{"formula": "ordered Hg0.5Zn0.5Se", "sg": "P-4m2", "case": "Sb substituting for Se (SbSe)", "xc": "an ML model of the study of a defect (r2SCAN+rVV10, against HSE06's band edges)", "remark": "further charges may be stable", "ΔE_f of the defect at midgap under optimal growth conditions for its formation [eV]": 1.35}
{"formula": "Ba6SrZrB6O18", "sg": "R-3", "case": "Be substituting for B (BeB), in the growth limit that most favours this defect", "xc": "ML-r2SCAN with HSE06 band edges", "remark": "further charges may be stable", "defect formation energy with E_F halfway between the VBM and CBM [eV]": 0.44}
{"formula": "ordered Zn0.25Cd0.75S", "sg": "P-43m", "case": "S vacancy (VS), in the growth limit that most favours this defect", "xc": "ML-r2SCAN+rVV10 with HSE06 band edges", "remark": "further charges may be stable", "defect formation energy with E_F halfway between the VBM and CBM [eV]": 1.37}
{"formula": "In2WO6", "sg": "P212121", "case": "interstitial H", "xc": "an ML model of the study of a defect (r2SCAN, against HSE06's band edges)", "remark": "further charges may be stable", "ΔE_f of the defect at midgap under optimal growth conditions for its formation [eV]": -0.49}
{"formula": "HfBiSbO6", "sg": "P-31c", "case": "antisite Sb on the Hf sublattice (SbHf), in the growth limit that most favours this defect", "xc": "ML-r2SCAN with HSE06 band edges", "remark": "further charges may be stable", "defect formation energy with E_F halfway between the VBM and CBM [eV]": 0.01}
{"formula": "ordered Cd0.5Zn0.5SiP2", "sg": "I-4", "case": "Mn substituting for Si (MnSi)", "xc": "an ML model of the study of a defect (r2SCAN, against HSE06's band edges)", "remark": "further charges may be stable", "ΔE_f of the defect at midgap under optimal growth conditions for its formation [eV]": 1.11}
{"formula": "CZTS", "sg": "I-42m", "case": "S vacancy (VS), in the growth limit that most favours this defect", "xc": "ML-r2SCAN with HSE06 band edges", "remark": "further charges may be stable", "defect formation energy with E_F halfway between the VBM and CBM [eV]": 1.18}
{"formula": "MgCaSrP2", "sg": "Cmc2_1", "case": "Ag substituting for Ca (AgCa)", "xc": "an ML model of the study of a defect (r2SCAN, against HSE06's band edges)", "remark": "further charges may be stable", "ΔE_f of the defect at midgap under optimal growth conditions for its formation [eV]": 1.23}
{"formula": "BiSnSiPS6", "sg": "R3", "case": "Bi vacancy, in the growth that favours it most", "xc": "ML-r2SCAN+rVV10 with HSE06 band edges", "remark": "further charges may be stable", "defect formation energy with E_F halfway between the VBM and CBM [eV]": 0.63}
{"formula": "ordered CuInSe0.5S1.5", "sg": "C2", "case": "Mg substituting for In (MgIn), in the growth limit that most favours this defect", "xc": "ML-r2SCAN with HSE06 band edges", "remark": "further charges may be stable", "defect formation energy with E_F halfway between the VBM and CBM [eV]": 0.43}
{"formula": "PbZn2O4", "sg": "Fd-3m", "case": "Al substituting for Zn (AlZn), in the growth limit that most favours this defect", "xc": "ML-r2SCAN with HSE06 band edges", "remark": "further charges may be stable", "defect formation energy with E_F halfway between the VBM and CBM [eV]": -0.64}
{"formula": "AlIn2Sb3", "sg": "I-4m2", "case": "Tl substituting for In (TlIn), in the growth limit that most favours this defect", "xc": "ML-r2SCAN+rVV10 with HSE06 band edges", "remark": "further charges may be stable", "defect formation energy with E_F halfway between the VBM and CBM [eV]": 0.26}
{"formula": "InY3O6", "sg": "R-3", "case": "H interstitial (H_i)", "xc": "an ML model of the study of a defect (r2SCAN, against HSE06's band edges)", "remark": "further charges may be stable", "ΔE_f of the defect at midgap under optimal growth conditions for its formation [eV]": 0.90}
{"formula": "zinc metastannate", "sg": "R3c", "case": "Si interstitial (Si_i)", "xc": "an ML model of the study of a defect (r2SCAN, against HSE06's band edges)", "remark": "further charges may be stable", "ΔE_f of the defect at midgap under optimal growth conditions for its formation [eV]": -1.04}
{"formula": "Sm2MgPdO6", "sg": "P21/c", "case": "Al on Mg's site", "xc": "an ML model of the study of a defect (r2SCAN, against HSE06's band edges)", "remark": "further charges may be stable", "ΔE_f of the defect at midgap under optimal growth conditions for its formation [eV]": 0.51}
{"formula": "Ta2TiON4", "sg": "Cmcm", "case": "Al substituting for Ti (AlTi)", "xc": "an ML model of the study of a defect (r2SCAN, against HSE06's band edges)", "remark": "further charges may be stable", "ΔE_f of the defect at midgap under optimal growth conditions for its formation [eV]": 1.31}